Estimated by a model fitted to DFT

film of P-3m1 Sb2Te(0001) on P4/mmm TiAlN2(001) [rock salt (100)] by surrogate r2SCAN+rVV10 => ideal work of separation (W_sep) 1.01 J/m^2
film of Pm-3m Sr3BiN(110) on R-3m KPrS2(10-14) by surrogate r2SCAN+rVV10 => ideal work of separation (W_sep) 0.65 J/m^2
film of Fm-3m lithium bromide (100) on Pa-3 platinum diarsenide (100) by surrogate r2SCAN+rVV10 => ideal work of separation (W_sep) 0.26 J/m^2
R3m Sb2TeSe2(0001) on F-43m InP(111)B by surrogate r2SCAN+rVV10 => ideal work of separation (W_sep) 0.34 J/m^2
film of Pnma trinickel boride (010) on Pm-3m Ni3Ge(111) by surrogate r2SCAN+rVV10 => ideal work of separation (W_sep) 4.52 J/m^2
film of P6_3/mmc molybdenum diselenide (0001) on F-43m gallium antimonide (111)A by surrogate r2SCAN+rVV10 => ideal work of separation (W_sep) 0.27 J/m^2
film of Fm-3m aluminum(110) on P6_3/mmc nickel antimonide (10-10) by surrogate r2SCAN+rVV10 => ideal work of separation (W_sep) 1.7 J/m^2
Imma Zn2SnO4(100) [spinel (110)] on F-43m ScNiBi(110) by surrogate r2SCAN+rVV10 => ideal work of separation (W_sep) 2.16 J/m^2
Fm-3m BaTe(100) on P42/nmc ZrO2(100) by surrogate r2SCAN+rVV10 => ideal work of separation (W_sep) 0.55 J/m^2
Sb(0001) on Mg-ended MgB2(0001) (aluminium diboride structure) by surrogate r2SCAN+rVV10 (remark: this method has passed no lab check, and failed one on pairs that react) => separation work 0.93 J/m^2
film of P-6m2 tungsten carbide (10-10) on P-6m2 molybdenum phosphide (0001) by surrogate r2SCAN+rVV10 => ideal work of separation (W_sep) 5.92 J/m^2
film of R-3m NaErS2(10-14) on Pnma calcium zirconate (001) by surrogate r2SCAN+rVV10 => ideal work of separation (W_sep) 0.86 J/m^2
film of P6_3/mmc Ta4AlC3(0001) on P2_1/c molybdenum dioxide (10-1) by surrogate r2SCAN+rVV10 => ideal work of separation (W_sep) 3.76 J/m^2
iron(110) on Y-ended aluminium diboride-type yttrium diboride (0001) by surrogate r2SCAN+rVV10 (remark: this method has passed no lab check, and failed one on pairs that react) => separation work 3.24 J/m^2
film of P6/mmm ThNi2(10-11) on Fm-3m gold(111) by surrogate r2SCAN+rVV10 => ideal work of separation (W_sep) 2.88 J/m^2
P6/mmm MgB2(10-11) on F-43m ScPtSb(110) by surrogate r2SCAN+rVV10 (remark: this method failed a lab check: work of separation) => ideal work of separation (W_sep) 1.97 J/m^2